Estimated by a model fitted to DFT

* C2/m Sr2Ru3O10(100) on P63mc GaN(0001)A: estimated r2SCAN+rVV10 (remark: this method failed a lab check: work of separation) work of separation per unit area 1.74 J/m^2
* body-centered tetragonal In(110) on tetragonal CuAl2(101): estimated r2SCAN+rVV10 work of separation per unit area 1.54 J/m^2
* CaO(001) covered by CuAu(101): estimated r2SCAN+rVV10 (remark: this method failed a lab check: a work of adhesion's change between two substrates) interface separation energy 0.88 J/m^2
* cubic TiN(100) on rock-salt TbAs(100): estimated r2SCAN+rVV10 work of separation per unit area 1.08 J/m^2
* cubic PrB6(111) on trigonal CaI2(0001): estimated r2SCAN+rVV10 (remark: this method failed a lab check: work of separation) work of separation per unit area 0.24 J/m^2
* N-terminated tungsten carbide-type TaN(10−12) covered by Pd(111): estimated r2SCAN+rVV10 (remark: this method has passed no lab check, and failed one on pairs that react) interface separation energy 2.41 J/m^2
* monoclinic Pt3Si(110) on bcc Nb(110): estimated r2SCAN+rVV10 work of separation per unit area 4.79 J/m^2
* cubic ZnS(111)A on cubic Na2S(111): estimated r2SCAN+rVV10 work of separation per unit area 0.62 J/m^2
* Fm-3m Ir(111) on Pm-3m NbIr3(110): estimated r2SCAN+rVV10 work of separation per unit area 5 J/m^2
* P63mc InN(0001)B on P-3m1 ZrS2(0001): estimated r2SCAN+rVV10 work of separation per unit area 0.41 J/m^2
* tetragonal InGaP2(112) [zincblende (110)] on tetragonal ZnSnP2(110): estimated r2SCAN+rVV10 work of separation per unit area 1.86 J/m^2
* BaO-terminated BaZrO3(001) covered by Sr(111): estimated r2SCAN+rVV10 (remark: this method failed a lab check: a work of adhesion's change between two substrates) interface separation energy 0.64 J/m^2
* P-6m2 MoC(10-11) on R-3m RbLaO2(10-14): estimated r2SCAN+rVV10 (remark: this method failed a lab check: work of separation) work of separation per unit area 0.91 J/m^2
* A15 Cr3Si(100) on spinel ZnRh2O4(100): estimated r2SCAN+rVV10 (remark: this method failed a lab check: work of separation) work of separation per unit area 4.69 J/m^2
* R-3m RbSmS2(11-20) on P-3m1 La2O3(01-11): estimated r2SCAN+rVV10 work of separation per unit area 1.01 J/m^2
* hexagonal VP(10-10) on cubic ScAl3(100): estimated r2SCAN+rVV10 work of separation per unit area 2.44 J/m^2